Surrogate-model predictions

Q: What does surrogate r²SCAN+rVV10 give for a tetragonal Ta2B(001)/cubic C(100) junction (remark: this method failed a lab check: work of separation)?
A: The work of separation is 6.51 J/m².

Task: estimate the surrogate r²SCAN+rVV10 result for an orthorhombic HfSi(110)/orthorhombic Pd3B(001) junction.
Answer: work of separation 3.48 J/m²

Q: What does surrogate r²SCAN+rVV10 give for a tetragonal YPO4(100)/rhombohedral LiRhO2(0001) junction?
A: The work of separation is 0.62 J/m².

Q: What does surrogate r²SCAN+rVV10 give for P63/m Nb3S4(10-10) on Fm-3m Ca(111)?
A: The work of separation is 1.9 J/m².

Task: estimate the surrogate r²SCAN+rVV10 result for a rock-salt NaH(100)/trirutile MgSb2O6(001) junction.
Answer: work of separation 1.33 J/m²

Q: What does surrogate r²SCAN+rVV10 give for a D03 LaMg3(110)/orthorhombic OsP2(010) junction (remark: this method failed a lab check: work of separation)?
A: The work of separation is 2.7 J/m².

Q: What does surrogate r²SCAN+rVV10 give for a tetragonal Hf3Ge2(100)/CsCl-type TbZn(110) junction?
A: The work of separation is 2.76 J/m².

Task: estimate the surrogate r²SCAN+rVV10 result for a cubic ScAl3(100)/cubic SrHg(100) junction.
Answer: work of separation 2.11 J/m²

Task: estimate the surrogate r²SCAN+rVV10 result for a B2 TiTc(110)/orthorhombic Zn2SnO4(010) [spinel (110)] junction (remark: this method failed a lab check: work of separation).
Answer: work of separation 3.97 J/m²

Task: estimate the surrogate r²SCAN+rVV10 result for a cubic TiIr3(100)/chalcopyrite CaGeN2(110) junction (remark: this method failed a lab check: work of separation).
Answer: work of separation 2.57 J/m²

Q: What does surrogate r²SCAN+rVV10 give for Pnma Ir2Si(100) on Cmcm HfGe2(010)?
A: The work of separation is 4.82 J/m².

Q: What does surrogate r²SCAN+rVV10 give for an orthorhombic V3B4(112)/TiSi2(010) (Fddd) junction?
A: The work of separation is 3.55 J/m².

Task: estimate the surrogate r²SCAN+rVV10 result for a cubic LuPd(100)/orthorhombic BaTiO3(010) junction (remark: this method failed a lab check: work of separation).
Answer: work of separation 2.69 J/m²

Q: What does surrogate r²SCAN+rVV10 give for a bcc W(111)/rhombohedral PtTe(0001) junction?
A: The work of separation is 2.15 J/m².

Task: estimate the surrogate r²SCAN+rVV10 result for a cubic V3Ge(110)/rhombohedral KLaO2(0001) junction (remark: this method failed a lab check: work of separation).
Answer: work of separation 0.57 J/m²

Task: estimate the surrogate r²SCAN+rVV10 result for a L12 CuAu3(110)/cubic ScS(100) junction.
Answer: work of separation 1.71 J/m²

Task: estimate the surrogate r²SCAN+rVV10 result for Fm-3m ZrN(100) on Pmn21 Te2SO7(010) (remark: this method failed a lab check: work of separation).
Answer: work of separation 1.27 J/m²

Q: What does surrogate r²SCAN+rVV10 give for an orthorhombic FeAl6(001)/hexagonal GaS(0001) junction (remark: this method failed a lab check: work of separation)?
A: The work of separation is 0.55 J/m².

Q: What does surrogate r²SCAN+rVV10 give for a rhombohedral Ti8C5(0001)/orthorhombic Pd7Se4(110) junction?
A: The work of separation is 4.42 J/m².

Q: What does surrogate r²SCAN+rVV10 give for a C15 YRh2(110)/cubic PdCu3(100) junction?
A: The work of separation is 3.25 J/m².

Task: estimate the surrogate r²SCAN+rVV10 result for a tetragonal Nb5Si3(110)/orthorhombic W2C(010) junction.
Answer: work of separation 5.84 J/m²

Task: estimate the surrogate r²SCAN+rVV10 result for a CrB-type TaB(111)/hexagonal MoS2(0001) junction (remark: this method failed a lab check: work of separation).
Answer: work of separation 1 J/m²

Q: What does surrogate r²SCAN+rVV10 give for LiF(110) with an Al(001) overlayer (remark: this method failed a lab check: a work of adhesion's change between two substrates)?
A: The work of separation is 0.43 J/m².

Task: estimate the surrogate r²SCAN+rVV10 result for CaO(110) with an Au(001) overlayer (remark: this method failed a lab check: a work of adhesion's change between two substrates).
Answer: work of separation 1.31 J/m²

Task: estimate the surrogate r²SCAN+rVV10 result for a cubic V3Ge(100)/cubic Li2S(111) junction (remark: this method failed a lab check: work of separation).
Answer: work of separation 0.97 J/m²

Task: estimate the surrogate r²SCAN+rVV10 result for a hexagonal Be(10-11)/hexagonal MoTe2(0001) junction (remark: this method failed a lab check: work of separation).
Answer: work of separation 0.4 J/m²

Task: estimate the surrogate r²SCAN+rVV10 result for Pm-3m Sc3InN(111) on R-3m Ge4As2Te7(0001) (remark: this method failed a lab check: work of separation).
Answer: work of separation 1.59 J/m²

Task: estimate the surrogate r²SCAN+rVV10 result for AlF3(11−20) with a CuAu(101) overlayer (remark: this method failed a lab check: a work of adhesion's change between two substrates).
Answer: work of separation 0.31 J/m²

Q: What does surrogate r²SCAN+rVV10 give for an orthorhombic Ag2SO4(001)/palmierite-type Ba3V2O8(0001) junction?
A: The work of separation is 0.63 J/m².

Task: estimate the surrogate r²SCAN+rVV10 result for a cubic MgAl2O4(110)/cubic TiCoSb(110) junction.
Answer: work of separation 2.03 J/m²

Task: estimate the surrogate r²SCAN+rVV10 result for P63/mmc Ru(0001) on Pm-3m Cu3Au(111).
Answer: work of separation 4.11 J/m²

Task: estimate the surrogate r²SCAN+rVV10 result for a rhombohedral HgIn(01-12)/hexagonal BaAg5(11-21) junction.
Answer: work of separation 1.51 J/m²